Estimated by a model fitted to DFT

With ML-r²SCAN+rVV10, we obtain for the Cd (10-10)/Mg2Si (110) interface (remark: this method failed a lab check: work of separation) an ideal work of separation of 1.19 J/m2.
With ML-r²SCAN+rVV10, we obtain for the NdCd (100)/Sr2NBr (0001) interface (remark: this method failed a lab check: work of separation) an ideal work of separation of 0.7 J/m2.
Calculations on the ZrAl3 (001)/cubic CdSe (100) interface with ML-r²SCAN+rVV10 (remark: this method failed a lab check: work of separation) yield an ideal work of separation of 1.34 J/m2.
With ML-r²SCAN+rVV10, we obtain for Pm-3m TmTl(110) on Fm-3m ScB12(111) an ideal work of separation of 3.41 J/m2.
With ML-r²SCAN+rVV10, we obtain for the PtSn2 (110)/Co2MnSi (110) interface an ideal work of separation of 2.47 J/m2.
With ML-r²SCAN+rVV10, we obtain for Pnma IrGe(001) on P-1 HfZrO4(001) [baddeleyite (001)] (remark: this method failed a lab check: work of separation) an ideal work of separation of 1.23 J/m2.
With ML-r²SCAN+rVV10, we obtain for P2/c ScNbO4(110) on P4/nmm PrOCl(001) an ideal work of separation of 0.42 J/m2.
With ML-r²SCAN+rVV10, we obtain for the Sb2Se3 (101)/Cs2O (10-14) interface an ideal work of separation of 0.46 J/m2.